ML estimates for possibly hypothetical materials (not simulated directly).

ML-r2SCAN predicts that Pd2PtGa (Fmmm) has a B_0 of 189 GPa.
ML-r2SCAN+rVV10 with HSE06 band edges predicts that cubic Li₂S(110) on top of tetragonal InGaP₂(100) [zincblende (110)] has a VBO (film − the substrate) of -1.87 eV.
an ML model of a learned potential gives a-Si₂₃.₂Ti₆.₅Al₄.₄O₆₅.₉ a density (d) of 2.40 g/cm^3.
ML-r2SCAN gives the Al3 Ga1 N5 Na1 Zn1(100) surface (No. 14) a r2SCAN E_ad(OOH) of 3.14 eV.
ML-r2SCAN+rVV10 with HSE06 band edges predicts that nitrogen at the arsenic position in As4 Sr3 (No. 43) (remark: further charges may be stable) has an ε(+1/0) − E_v of 0.30 eV.
ML-r2SCAN+rVV10 predicts that α-SnWO₄(110) on a D03 LaMg₃(100) substrate (remark: this method failed a lab check) has a work of interfacial separation of 2.24 J/m^2.
ML-HSE06 with spin–orbit coupling predicts that an Al₀.₁₈₇₅Ga₀.₈₁₂₅P₀.₅Sb₀.₅/Si₀.₄₆₈₇₅Ge₀.₅Sn₀.₀₃₁₂₅ heterostructure, coherently strained to (001)-oriented ZnS₀.₁₂₅Se₀.₈₇₅ (remark: this method failed a lab check) has a VBO (first layer − the second layer) of 0.05 eV.
an ML model of a dielectric-dependent hybrid with spin–orbit coupling predicts that LaAl0.5Y0.5O3/PbTiO3 on KTaO3(001) (remark: this method failed a lab check) has a CBO (second layer − the first layer) of -3.21 eV.
ML-r2SCAN predicts that Ge1 O6 Ru1 Ti1 (No. 7) has an effective mass of holes of 3.7 m0.
ML-r2SCAN+rVV10 with HSE06 band edges predicts that Pm-3m BaNbO3(100) on Fm-3m CaS(100) (remark: this method failed a lab check) has an n-type Schottky barrier height of 0.90 eV.
ML-r2SCAN+rVV10 gives Fe(110) on B-terminated VB₂(0001) (remark: this method failed a lab check) a work of separation (WoS) of 5.05 J/m^2.
ML-r2SCAN+rVV10 gives Ca2SnSe4 (I-42d) a B_0 of 37.0 GPa.
ML-r2SCAN+rVV10 predicts that a-Al₃₁.₆B₁₀.₅O₄₇.₅N₁₀.₄ (remark: a learned potential made the glass) has a mass per unit volume of 2.88 g/cm^3.
ML-r2SCAN gives Al9 Li2 Lu18 Na1 S42 (No. 15) a predicted electronic band gap of 2.52 eV.
ML-r2SCAN+rVV10 gives Cl1 Li11 N16 O1 (No. 1) a shear modulus of 18.5 GPa.
ML-r2SCAN predicts that the Ce1 O4 Pt2 Sc1(111) surface (No. 225) has a r²SCAN ΔE_ads(F) of -1.10 eV.
ML-r2SCAN gives Au3 Co1 Ir4 (No. 12) a heat of formation of 0.16 eV per atom.
ML-r2SCAN+U+rVV10 predicts that the As2 Cu1 O6(001) surface (No. 92) has an ionization potential of 8.27 eV.
ML-r2SCAN+rVV10 gives monolayer PdS2 on Au(110) a work per unit area to rigidly separate the interface of 0.85 J/m^2.
ML-r2SCAN gives amorphous Si84Mg16 oxynitride with 31% N (remark: a learned potential made the glass) a static dielectric constant of 6.30.
ML-r2SCAN+rVV10 with HSE06 band edges gives F-43m CdS(100) on P-4m2 HgCdTe2(100) [zincblende (110)] a VBO (film − the substrate) of -1.19 eV.
ML-r2SCAN+rVV10 gives orthorhombic KAuO₂(010) on a tetragonal Ba₂ZnN₂(001) substrate (remark: this method failed a lab check) a work of interfacial separation of 0.78 J/m^2.
ML-r2SCAN gives a neutral vacant selenium site in Ag2 Hg1 Se4 Si1 (No. 82) (Se-rich limit) a defect formation energy of 1.71 eV.
ML-r2SCAN predicts that C3 Mn1 Y2 (No. 164) has a shear modulus of 88 GPa.